an ML model of a learned potential predicts that a-Ge23S41Sb8Se17Si11 has a ρ_mass of 3.30 g cm⁻³.
ML-r2SCAN gives Na3Sr2TaS6 (C2/m) a CBM effective mass of 1.16 m_0.
ML-HSE06 gives Eu on Sc's site in ScInS3 (Cmc21) (remark: further charges may be stable) a (0/−1) level relative to the valence band maximum of 1.31 eV.
ML-r2SCAN predicts that a-Si0.43Al0.43Ti0.14O1.785 (remark: a learned potential made the glass) has a predicted electronic band gap taking tail states into account of 3.09 eV.